AgAuGaY (space group F-43m, #216) by ML-r2SCAN => Im ε<sub>inter</sub> at ħω = 1 eV 32.3
CdMoN<sub>4</sub>Zn<sub>2</sub> (space group I-42m, #121) by ML-r2SCAN shifted to the HSE06 gap => refractive index n (λ → ∞) 2.66
CoF<sub>4</sub>Sr (space group C2, #5) by ML-r2SCAN+U+rVV10 shifted to the HSE06 gap => long-wavelength birefringence 0.0176
CaCo<sub>4</sub>La<sub>2</sub> (space group R-3m, #166) by ML-r2SCAN => formation energy E<sub>f</sub> calculated with spin–orbit coupling (SOC) 0.00 eV/atom